Surrogate-model predictions for known or invented materials (not first-principles results):

compound, symmetry, case, functional, remark, ionization energy [eV]
Tb3Si2Bi2Se10I3, P-1, "(-111) surface, from the bulk band edges", ML-HSE06, 4f levels left out, 6.46
Bi4PbS7 (131), No. 12, from the bulk band edges, ML-HSE06, -, 5.34